tetragonal Ba5Sb2O2 (No. 123)
functional: ML-DFT-r2SCAN
electronic permittivity: 7.57